These calculated values have been blurred a little, so none is exact

- CdTe, S_i diffusion, q = 0: approximate r²SCAN (remark: The final single points moved r2SCAN's barrier by +0.14 eV, so it depends on the k-points, or on which electronic state a run finds) migration barrier (in all three dimensions) 0.1 eV
- bulk 2H-WS2 (P63/mmc), F_i diffusion, q = -1: approximate r²SCAN (remark: r2SCAN's barrier changed by -0.12 eV from the smaller supercell to the larger, so it may not be converged in the cell's size) migration barrier (within the (0 0 1) plane) 1.2 eV
- AlN (P63mc), Hf migration by the vacancy mechanism, wurtzite, on Al's site, paired with a vacancy of Al, charge -2: approximate HSE migration barrier (in all three dimensions) 2.53 eV
- rutile SnO2 (P42/mnm), Au_i diffusion, q = +1: approximate HSE migration barrier (along [0 0 1]) 0.5 eV
- bixbyite Sc2O3 (Ia-3), K_i diffusion, q = +1: approximate r²SCAN migration barrier (in all three dimensions) 2.09 eV
- orthorhombic Si2N2O (Cmc21), Al_i diffusion, q = +1: approximate HSE migration barrier (along [0 0 1]) 0.47 eV
- bulk 2H-MoS2 (P63/mmc), O_i diffusion, q = 0: approximate r²SCAN migration barrier (within the (0 0 1) plane) 1.76 eV
- ZrN (Fm-3m), Pt migration by the vacancy mechanism, rock-salt, on Zr's site, paired with a vacancy of Zr: approximate r²SCAN migration barrier (in all three dimensions) 2.91 eV
- monoclinic ZrO2 (P21/c), Cl_i diffusion, q = -1: approximate r²SCAN (remark: The r2SCAN search in 240 sites also met a path whose top is at only about 1.1 eV) migration barrier (within the (1 0 0) plane) 2.73 eV
- bixbyite Y2O3 (Ia-3), Fe_i diffusion, q = +3, unpaired electrons: 5: approximate r²SCAN migration barrier (in all three dimensions) 1.65 eV
- θ-Al2O3 (C2/m), W_i diffusion, q = +2, unpaired electrons: 2: approximate HSE migration barrier (along [0 1 0]) 1.1 eV
- hexagonal BN (P63/mmc), Ge_i diffusion, q = +2: approximate HSE migration barrier (within the (0 0 1) plane) 0.6 eV
- Si, Bi–vacancy pair moving on the Si sublattice, q = +1: approximate r²SCAN (remark: r2SCAN's barrier changed by -0.30 eV from the smaller supercell to the larger, so it may not be converged in the cell's size; In r2SCAN, at the lowest form, the triplet lies only +0.11 eV from the closed shell before it relaxes, and it has a path only in the smaller cell) migration barrier (in all three dimensions) 1.84 eV